Neural-network predictions for real and hypothetical materials (not calculations).

ML-DD-r2SCANH with spin-orbit coupling gives YSiTe3 [P-31m, trigonal] a difference between the lowest direct and fundamental band gaps (E_dir − Eg) in DD-r2SCANH of 0.40 eV.

ML-DD-r2SCANH with spin-orbit coupling gives the potassium gadolinium selenide K3GdSe3 [P2_1/m, monoclinic] a difference between the lowest direct and fundamental band gaps (E_dir − Eg) in DD-r2SCANH of 0.04 eV.